## C16H12O2S (P-1)
ML-r²SCAN results
ΔHf: -0.1 eV per atom

## Ge3Sb8 (R-3m)
ML-r2SCAN+rVV10 results
ΔHf: 0.1 eV per atom

## Ba15Sr5As10Cl8F2 (P42/mnm)
ML-r2SCAN+rVV10 results
ΔHf: -2.2 eV per atom

## Ti36SbTe35 (P-6m2)
ML-r²SCAN results
ΔHf: -0.7 eV per atom